NbSmSr2O6 (P3_1, trigonal) | ML-HSE06 hybrid DFT | optical dielectric constant: 3.89
Ba2CeMoO6 (I4/m) | ML-r²SCAN+U and HSE06 | optical dielectric constant: 5.30
gallium tantalate (P3_2, trigonal) | ML-r²SCAN0 | optical dielectric constant: 3.09
Sn4Li2Ba3Se9O3 (P-1, triclinic) | ML-r2SCAN meta-GGA | ε_elec from r2SCAN: 5.28
Ti2ZrO6 (P-31m, trigonal) | ML-HSE06 hybrid DFT | optical dielectric constant: 5.31
Al2MnSi2O8 (P2_1, monoclinic) | ML-r2SCAN meta-GGA | optical dielectric constant: 2.54
ZnSbF5 (Cc) | ML-HSE06 hybrid DFT | optical dielectric constant: 2.47
SrGe4O8 (P-1) | ML-r2SCAN meta-GGA | ε_elec from r2SCAN: 3.57